# Estimates from a network trained on simulations for real and hypothetical materials

Q: What does ML-r2SCAN give for tetragonal CaNiPtGa<sub>2</sub> (space group P4/nmm, No. 129)?
A: The absorption of a small sphere in water (700 to 1350 nm) is 4.4 μm²/μm³.

Task: estimate the ML-r2SCAN result for tetragonal CaTi<sub>3</sub>Al<sub>4</sub> (space group P4/mmm, No. 123).
Answer: absorption of a small sphere in water (700 to 1350 nm) 4.5 μm²/μm³

Q: What does ML-r2SCAN give for monoclinic BaLaSn<sub>2</sub> (space group C2/c, No. 15)?
A: The absorption of a small sphere in water (700 to 1350 nm) is 5.0 μm²/μm³.

Task: estimate the ML-r2SCAN result for monoclinic ZnV<sub>5</sub>Al<sub>6</sub> (space group C2/m, No. 12).
Answer: absorption of a small sphere in water (700 to 1350 nm) 4.0 μm²/μm³

Q: What does ML-r2SCAN give for orthorhombic Sr<sub>3</sub>AgMg<sub>2</sub> (space group Cmmm, No. 65)?
A: The absorption of a small sphere in water (700 to 1350 nm) is 10 μm²/μm³.

Q: What does ML-r2SCAN give for Sc2Si16Ni5AgRh2 (space group R3m)?
A: The absorption of a small sphere in water (700 to 1350 nm) is 5.2 μm²/μm³.

Q: What does ML-r2SCAN give for InRu2Sn2 (space group I4/mmm)?
A: The absorption of a small sphere in water (700 to 1350 nm) is 6.6 μm²/μm³.

Q: What does ML-r2SCAN give for monoclinic SrVTl<sub>3</sub> (space group P2<sub>1</sub>/m, No. 11)?
A: The absorption of a small sphere in water (700 to 1350 nm) is 4.3 μm²/μm³.

Q: What does ML-r2SCAN give for orthorhombic Sr<sub>3</sub>Al<sub>2</sub>Ge<sub>3</sub> (space group Cmcm, No. 63)?
A: The absorption of a small sphere in water (700 to 1350 nm) is 4.4 μm²/μm³.

Task: estimate the ML-r2SCAN result for tetragonal Nb<sub>5</sub>Pt<sub>4</sub>Zn (space group P4/mmm, No. 123).
Answer: absorption of a small sphere in water (700 to 1350 nm) 3.8 μm²/μm³

Q: What does ML-r²SCAN+rVV10 give for BaSr2CaLa2Ni9 (space group I4/mmm)?
A: The absorption of a small sphere in water (700 to 1350 nm) is 6.0 μm²/μm³.

Q: What does ML-r2SCAN give for triclinic Nb<sub>4</sub>V<sub>2</sub>Mo<sub>3</sub> (space group P-1, No. 2)?
A: The absorption of a small sphere in water (700 to 1350 nm) is 3.8 μm²/μm³.

Task: estimate the ML-r2SCAN result for orthorhombic Yb<sub>2</sub>Pt<sub>2</sub>ZnSn<sub>3</sub> (space group Fmmm, No. 69).
Answer: absorption of a small sphere in water (700 to 1350 nm) 5.5 μm²/μm³

Q: What does ML-r2SCAN give for orthorhombic La<sub>3</sub>Ca<sub>2</sub>Ga<sub>9</sub> (space group Immm, No. 71)?
A: The absorption of a small sphere in water (700 to 1350 nm) is 4.6 μm²/μm³.

Task: estimate the ML-r²SCAN+rVV10 result for monoclinic LaY<sub>2</sub>ScN<sub>4</sub> (space group P2/m, No. 10).
Answer: absorption of a small sphere in water (700 to 1350 nm) 3.7 μm²/μm³

Q: What does ML-r2SCAN give for tetragonal YIr<sub>2</sub>Te<sub>2</sub> (space group P4/nmm, No. 129)?
A: The absorption of a small sphere in water (700 to 1350 nm) is 6.1 μm²/μm³.